Task: estimate the ML-DFT-PBEsol result for Sn3Ti4CuO12 (P-1, #2).
Answer: heat of formation -2.3 eV/atom

Task: estimate the ML-DFT (r2SCAN) result for TbC3Ga2 (P-3m1, #164).
Answer: heat of formation -0.2 eV/atom

Task: estimate the ML-DFT (r2SCAN) result for Ga2Sc4O (I4/mmm, #139).
Answer: heat of formation -1.3 eV/atom

Q: What does ML-DFT (r2SCAN) give for Ti2BN (P4/mmm)?
A: The heat of formation is -1.4 eV/atom.

Task: estimate the ML-r2SCAN+rVV10 result for ScY2La3S6 (P31m, #157).
Answer: heat of formation -2.3 eV/atom

Q: What does ML-r2SCAN+rVV10 give for C12H8Cl2Cr2O2Os (Pc, #7)?
A: The heat of formation is -0.2 eV/atom.

Q: What does ML-DFT (r2SCAN) give for MgLaZnSbO6 (P2_1, #4)?
A: The heat of formation is -2.5 eV/atom.

Q: What does ML-DFT (r2SCAN) give for LaMg2Ru7 (Pnma)?
A: The heat of formation is 0.0 eV/atom.